Calculated results with some random noise added

1. 2H-WSe2, Cl_Se-O_Se complex: approximate DFT-HSE06 pairing energy for Cl_Se^{+1} + O_Se^{0} -> (Cl_Se-O_Se)^{+1} (positive means attraction) 0.17 eV
2. baddeleyite-type HfO2, Ba_Hf-S_O complex: approximate DFT-HSE06 (remark: Ba_Hf–S_O(+4) may not be converged; the host may rearrange around Ba_Hf(0)) pairing energy for Ba_Hf^{0} + S_O^{+4} -> (Ba_Hf-S_O)^{+4} (positive means attraction) 4.04 eV
3. β-Si3N4 (space group P6_3/m), B_Si-C_Si complex: approximate DFT-HSE06 pairing energy for p-type limit, E_F = E_v (positive means attraction) 0.6 eV
4. HfZrO4 (space group Pc), Al_Zr-N_O complex, alloy with ordered site occupancy: approximate DFT-HSE06 pairing energy for Al_Zr^{-1} + N_O^{0} -> (Al_Zr-N_O)^{-1} (positive means attraction) -0.02 eV
5. GaN, Ge_Ga-Sn_Ga complex: approximate DFT-HSE06 pairing energy for Ge_Ga^{+1} + Sn_Ga^{+1} -> (Ge_Ga-Sn_Ga)^{+2} (positive means attraction) -0.71 eV
6. AlN, Hf_Al-V_Al complex: approximate DFT-HSE06 (remark: v_Al can rearrange into a lower defect) pairing energy for Hf_Al^{+1} + V_Al^{-3} -> (Hf_Al-V_Al)^{-2} (positive means attraction) 2.17 eV
7. fluorite CaF2, O_F-Y_Ca complex: approximate DFT-HSE06 pairing energy for O_F^{-1} + Y_Ca^{+1} -> (O_F-Y_Ca)^{0} (positive means attraction) 0.95 eV
8. zircon-type ZrSiO4, Al_Si-H_i complex: approximate DFT-HSE06 pairing energy for Al_Si^{0} + H_i^{+1} -> (Al_Si-H_i)^{+1} (positive means attraction) -0.07 eV
9. bixbyite In2O3 (space group Ia-3), N on O's site next to W on In's site: approximate DFT-HSE06 pairing energy for E_F = E_v + E_g/2 (positive means attraction) 1.16 eV
10. quartz (SiO2) (space group P3_221), B_Si-B_Si complex: approximate DFT-HSE06 pairing energy for B_Si^{-1} + B_Si^{0} -> (B_Si-B_Si)^{-1} (positive means attraction) 0.86 eV
11. β-Ga2O3 (space group C2/m), Be_Ga-Ti_Ga complex: approximate DFT-HSE06 pairing energy for neutral defects (positive means attraction) 3.2 eV
12. m-ZrO2, Hf_Zr-La_Zr complex: approximate DFT-HSE06 pairing energy for Hf_Zr^{0} + La_Zr^{-1} -> (Hf_Zr-La_Zr)^{-1} (positive means attraction) -0.14 eV
13. Si, Ge_Si-N_Si complex: approximate DFT-HSE06 pairing energy for n-type limit, E_F = E_c (positive means attraction) 0.38 eV
14. zinc-blende BN, S_N-V_B complex: approximate DFT-HSE06 (remark: S_N–v_B(0) has rearranged away from the named sites) pairing energy for neutral defects (positive means attraction) 6.9 eV
15. Si2N2O (space group Cmc21), interstitial H next to interstitial H: approximate DFT-HSE06 pairing energy for neutral defects (positive means attraction) 4.78 eV
16. diamond-cubic Ge (space group Fd-3m), Si on Ge's site next to interstitial H: approximate DFT-HSE06 pairing energy for E_F = E_v + E_g/2 (positive means attraction) -0.07 eV